Estimates, from a fitted model

Columns: ML-estimated Knoop hardness [HV]; ML-estimated melting point [K]; ML-estimated atomic volume Ω [Å^3]
Ta0.89Re0.11: 452 3000 17.7
Hf₀.₈₄Ta₀.₁₆: 235 2100 22
Nb₄Sb₅: 452 1600 22
Ti₀.₉₈Mn₀.₀₂O₂: 838 2000 10.7
Co0.7Pt1.3: 206 1800 13.8
Mg8Fe5: 361 1100 17.2
Tl₂.₆₆Rh₅B₁.₈Hf₀.₂: 526 1500 14.9
B₂Co₅Si: 1187 1500 9.4
AgPtRuSi: 459 1500 14.3
La₃O₉SbSi: 676 2100 13.9
Ca2O5Sm2 (space group Pna21): 757 2300 14.9
Au₂Fe₁₁Ni: 392 1500 13.0
Ti₀.₈Ta₀.₂C: 3162 3400 10.6
Eu₆In₄Mn₃O₁₈: 960 1900 13.0
Gd₆O₁₇Se₃Sn: 518 1700 14.1
B₄LuMn: 2345 2400 9.3